# Machine-learning estimates for real and hypothetical materials (not simulated directly)

| formula | symmetry | theory | remark | result |
|---|---|---|---|---|
| Cs2CuSbSe4(100) surface | I-4, No. 82 | ML-DFT (r2SCAN) | - | ionization potential 4.86 eV |
| Cs3PbHg2F9 | P21, No. 4 | ML-DFT (r2SCAN) | - | bulk modulus 39.8 GPa |
| Fd-3m YNi2(110)/P63/mmc InGaO3(10-10) interface | - | ML-r2SCAN+rVV10 with HSE06 band edges | this method failed a lab check | electron barrier -0.06 eV |
| Co2PdGa | P-6c2, No. 188 | ML-DFT-PBEsol | - | bulk modulus 192 GPa |